Estimates, from a fitted model

For each compound: ML-estimated lattice constant c [Å]; ML-estimated volume per atom V₀ [Å³/atom]; ML-estimated rigidity modulus [GPa]; ML-estimated Youngs modulus [GPa]
P4/nmm NaCd0.5Cu0.5Sb 11.74, 25, 16.0, 41.1
hexagonal Ag0.9Ge0.1 (P6_3/mmc) 4.265, 17.0, 24.9, 73
trigonal KLaFeC6N5.94Ir0.06 (P-31c) 10.44, 18.3, 14.4, 37.1
hexagonal BaRhS3 (P6_3/mmc) 9.01, 22, 28.0, 72
hexagonal CeSbZn (P6_3/mmc) 9.94, 26, 37.7, 95
hexagonal Al0.7B0.3N (P6_3mc) 5.89, 9.3, 145, 355
hexagonal BaBiI (P-62m) 7.99, 40, 14.1, 36.4
hexagonal B6Mn6Nb (P6/mmm) 4.576, 9.2, 159, 386